Task: estimate the ML-DFT-r2SCAN result for orthorhombic Pt₂₆CoGa₃In₂Mn₄ in C222, #21.
Answer: shear modulus of elasticity 78 GPa

Q: What does ML-HSE06 with spin–orbit coupling give for GaP/GaAs on GaAs(001) (remark: this method failed a lab check)?
A: The band offset VBM(GaP) − VBM(GaAs) is -0.28 eV.

Task: estimate the ML-r2SCAN+rVV10 result for CsSrCaBiPb2I12 in Fdd2.
Answer: hole mass 1.83 m_0

Q: What does ML-DFT-r2SCAN give for Ba2HfOS3 in P4/nmm?
A: The electron effective mass m* is 0.41 m_0.

Task: estimate the ML model of a dielectric-dependent hybrid with spin–orbit coupling result for the junction between Pb₀.₅Ca₀.₅HfO₃ and BaSnO₃ (substrate: BiYO₃(001)) (remark: this method failed a lab check).
Answer: band offset VBM(Ca₀.₅Pb₀.₅HfO₃) − VBM(BaSnO₃) 1.38 eV

Task: estimate the ML-r2SCAN+rVV10 result for the Tl(0001)–Ti-terminated Ti₂AlN(0001) (211 MAX type) interface (remark: this method failed a lab check).
Answer: work of interfacial separation per unit area 2.44 J/m^2

Q: What does ML-DFT-r2SCAN give for amorphous silicon lanthanum oxynitride (La/(Si+La) = 0.17, N/(N+O) = 0.53) (remark: a learned potential made the glass)?
A: The static dielectric constant is 10.2.

Q: What does ML-DFT-r2SCAN give for La3Mg11 in Immm?
A: The plasma frequency ω_p is 2.58 eV.

Task: estimate the ML-DFT-r2SCAN result for CaSi2O5 in C2/c.
Answer: hole mass 3.02 m_0

Q: What does an ML model of a dielectric-dependent hybrid with spin–orbit coupling give for the junction between β-Ga₀.₅Al₁.₅O₃ and β-In₀.₅Al₁.₅O₃ (substrate: β-Al₀.₂₅Ga₁.₇₅O₃(001)) (remark: this method failed a lab check)?
A: The band offset CBM(β-Al₁.₅In₀.₅O₃) − CBM(β-Al₁.₅Ga₀.₅O₃) is -0.49 eV.

Task: estimate the ML model of a dielectric-dependent hybrid with spin–orbit coupling result for Ba0.5Pb0.5SnO3/BaSnO3 on NdScO3(001) (remark: this method failed a lab check).
Answer: band offset VBM(Ba₀.₅Pb₀.₅SnO₃) − VBM(BaSnO₃) 0.63 eV

Q: What does ML-RPBE give for the (100) surface of NiPd2Ga in Fm-3m?
A: The DFT (RPBE) adsorption energy for O* is 0.69 eV.

Task: estimate the ML-r2SCAN+rVV10 result for the RhTe₂/1L BiOI junction.
Answer: work of separation without relaxation 0.24 J/m^2

Q: What does ML-r2SCAN with HSE06 band edges give for V₂B₃ deposited on Si(111), with interfacial O (remark: this method failed a lab check)?
A: The electron Schottky barrier is 0.55 eV.

Task: estimate the ML model of a learned potential result for amorphous Mg36Si36Ta28 oxide.
Answer: density 4.37 g/cm3

Q: What does ML-DFT-r2SCAN give for Na3VO3Se in P21 (remark: without LO-TO splitting)?
A: The highest optical phonon frequency at Γ is 890 cm⁻¹.